Learned estimates of DFT results for known or invented materials.

When a monoclinic Ba3Ag3Se(001) slab (C2/m, No. 12) is calculated with ML-DFT (r2SCAN), the vacuum work function is 2.3 eV.
We ran ML-r2SCAN with HSE06 band edges on Ta at the Ti position (Ta(Ti)) in rhombohedral RaTiF6 (R-3, No. 148) (remark: further charges may be stable) and found that its (0/-) thermodynamic transition level above the valence band edge is 6.8 eV.
We ran ML-DFT (r2SCAN) on diamond(111) with a Pb overlayer and found that its interface energy is 3.9 J m⁻².
We ran ML-r2SCAN+rVV10 on an orthorhombic NiAl2GaS4(110) slab (Pmn21, No. 31) and found that its VBM depth below vacuum is 5.1 eV.
When Na7Te2As5P2 (P2/m) is calculated with ML-r2SCAN+rVV10, the estimated energy band gap is 1.0 eV.
When the F-43m CdSe(110)/P4mm BaTiO3(100) interface is calculated with ML-r2SCAN+rVV10 (remark: this method failed a lab check), the work of separation W_sep is 0.6 J m⁻².
When GeSn2Se6 (P-31m) is calculated with ML-r2SCAN+rVV10, the estimated energy band gap is 0.4 eV.
We ran ML-r2SCAN+rVV10 with HSE06 band edges on a film of Fm-3m SrCl2(110) on I-42d CuInS2(110) and found that its valence-band offset (film minus the substrate) is -2.9 eV.